orthorhombic CaHoGaO4(101) slab [Pnma] by ML-r²SCAN (remark: 4f levels left out) => ionization energy 4.99 eV
Ni2MnMo [Pmm2], (105) surface by ML-r²SCAN => surface formation energy 2.33 J m⁻²
trigonal BaCd3(PO4)2(SO4) [P-3], (0001) surface plane by ML-r2SCAN+rVV10 => surface formation energy 0.57 J m⁻²
amorphous Se0.5Ge0.25Sb0.14Te0.11 by ML-r2SCAN with HSE06's shift (remark: a learned potential made the glass; this method failed a lab check) => predicted Tauc bandgap Eg 1.18 eV
Im-3m Nb(110) on R3c Ag3AsS3(11-20) by ML-r2SCAN+rVV10 with HSE06 band edges (remark: this method failed a lab check) => Schottky barrier Φn 1.20 eV
Ba6LaZn4Ir2Au8 [C2/m] by ML-r²SCAN => unscreened plasma frequency 2.59 eV
BaZrO3/NaSbO3 heterojunction grown on KNbO3(001) by an ML model of a dielectric-dependent hybrid + spin-orbit coupling (remark: this method failed a lab check) => valence-band edge of BaZrO3 above that of NaSbO3 0.30 eV
Al, dilute Ge solute by ML-r²SCAN => solution energy E_sol (elemental solute reference) 0.68 eV
BeSiN2 [P212121] by ML-r²SCAN => conduction-band effective mass 0.54 mₑ
arsenic in platinum at 450 K by ML-r²SCAN => grain boundary segregation free energy -0.76 eV
monoclinic SmPu3Ti8Ir8 [P2/m] by ML-r²SCAN => unscreened plasma frequency 1.87 eV
tetragonal CaWO4(001)/tetragonal Ca4Bi2O(001) junction by ML-r2SCAN+rVV10 with HSE06 band edges => valence-band edge of CaWO4 above that of Ca4Bi2O -5.26 eV